Q: What does ML-r²SCAN+U give for the (11-20) surface of FeNi6Mn2Te3O18 in P63/m?
A: The ionization energy is 5.45 eV.

Task: estimate the ML-r²SCAN+rVV10 result for a Cu2CdSnTe2Se2(100) slab in C2.
Answer: ionization energy 4.89 eV

Q: What does ML-r²SCAN+rVV10 give for a CsLaPo2(10-11) slab in R-3m?
A: The ionization energy is 4.09 eV.

Q: What does ML-r2SCAN meta-GGA give for the (10-2) surface of ZnLaY3Si3O13 in P21?
A: The ionization energy is 6.22 eV.

Task: estimate the ML-r²SCAN+rVV10 result for the (01-18) surface of Sr12Sn4Te3Se9S4 in R3m.
Answer: ionization energy 4.02 eV

Task: estimate the ML-r2SCAN meta-GGA result for an AuInHfO5(101) slab in P21/c.
Answer: ionization energy 6.57 eV

Q: What does ML-r²SCAN+rVV10 give for a Ge2SiN4(311) slab in Fd-3m?
A: The ionization energy is 5.64 eV.

Q: What does ML-r²SCAN+rVV10 give for an In3BiSb4Br32(110) slab in P42/nmc?
A: The ionization energy is 7.15 eV.

Task: estimate the ML-r²SCAN+rVV10 result for an Au3NbSe4(100) slab in P-43m.
Answer: ionization energy 4.62 eV

Task: estimate the ML-r²SCAN+rVV10 result for a Si3La2Sn3S12(010) slab in Pmc21.
Answer: ionization energy 5.81 eV

Task: estimate the ML-r2SCAN meta-GGA result for a magnesium orthotellurate(11-20) slab in R-3.
Answer: ionization energy 5.81 eV

Task: estimate the ML-r2SCAN meta-GGA result for an Er2OSe2(201) slab in P21/c (remark: 4f levels left out).
Answer: ionization energy 5.56 eV

Q: What does ML-r2SCAN meta-GGA give for a SrGdO2F(121) slab in Pnma?
A: The ionization energy is 4.86 eV.

Q: What does ML-r2SCAN meta-GGA give for a RhAuSO(11-20) slab in R3m?
A: The ionization energy is 5.35 eV.

Q: What does ML-r²SCAN+rVV10 give for a Cs3Ga2Cu3SnSe8S4(110) slab in Imma?
A: The ionization energy is 4.31 eV.

Q: What does ML-r²SCAN+rVV10 give for a BaBi2O4(110) slab in C2/c?
A: The ionization energy is 4.91 eV.

Task: estimate the ML-r2SCAN meta-GGA result for a LiScGe2O6(100) slab in C2/c.
Answer: ionization energy 7.57 eV

Task: estimate the ML-r²SCAN+rVV10 result for a GaSI(010) slab in Pmn21.
Answer: ionization energy 6.43 eV

Q: What does ML-r2SCAN meta-GGA give for a CaSr2As2(01-11) slab in P-3m1?
A: The ionization energy is 3.08 eV.

Q: What does ML-r²SCAN+rVV10 give for a BeInAsSe(010) slab in Pmn21?
A: The ionization energy is 5.33 eV.

Q: What does ML-r2SCAN meta-GGA give for a Na2Pb2O3(20-1) slab in C2/m?
A: The ionization energy is 4.20 eV.

Q: What does ML-r2SCAN meta-GGA give for the (001) surface of CsBC2O6 in C2?
A: The ionization energy is 5.70 eV.

Q: What does ML-r2SCAN meta-GGA give for a C14H12ClCuN2O4(010) slab in C2/c?
A: The ionization energy is 4.91 eV.

Q: What does ML-r2SCAN meta-GGA give for the (010) surface of Gd16Ga8O35 in P1?
A: The ionization energy is 3.96 eV.

Q: What does ML-r2SCAN meta-GGA give for a Rh3Sn2Si3P6(110) slab in I-43m?
A: The ionization energy is 5.00 eV.

Task: estimate the ML-r2SCAN meta-GGA result for the (100) surface of Sc4PdO7 in P-1.
Answer: ionization energy 5.53 eV

Q: What does ML-r2SCAN meta-GGA give for a calcium oxide(31-1) slab in C2/c?
A: The ionization energy is 4.15 eV.

Task: estimate the ML-r²SCAN+U+rVV10 result for the (001) surface of (MgO)2(SO4)2·H2O in P-1.
Answer: ionization energy 8.11 eV

Task: estimate the ML-r2SCAN meta-GGA result for a C6H8N2O2(11-1) slab in P21/c.
Answer: ionization energy 5.55 eV

Task: estimate the ML-r²SCAN+rVV10 result for a Si2S3(010) slab in Pnma.
Answer: ionization energy 5.52 eV

Q: What does ML-r²SCAN+rVV10 give for an ordered BaTe0.25Se0.75(01-18) slab in R-3m?
A: The ionization energy is 4.35 eV.

Q: What does ML-r²SCAN+rVV10 give for a EuZrI7(001) slab in P21?
A: The ionization energy is 6.63 eV.